Approximate values from a learned model (not first-principles results).

We ran ML-DFT (r2SCAN) on amorphous As60Sc24Al8Mg8 oxynitride with 23% N (remark: a learned potential made the glass) and found that its formation energy per atom is -2.09 eV atom⁻¹.